* triclinic K2Se3Sn(001) surface (space group P-1), from the bulk band edges: ML-r²SCAN+rVV10 E_vac − E_VBM 5.21 eV